# Properties predicted by machine learning for known or invented materials

## CoGeTe (Pbca)
ML-r2SCAN+rVV10 results
remark: without LO-TO splitting
highest-frequency Γ mode without LO–TO splitting: 294 1/cm

## TaTl<sub>2</sub>KS<sub>4</sub> (Pmn2<sub>1</sub>)
ML-r2SCAN and r2SCAN+rVV10 results
electronic contribution to the dielectric constant: 5.2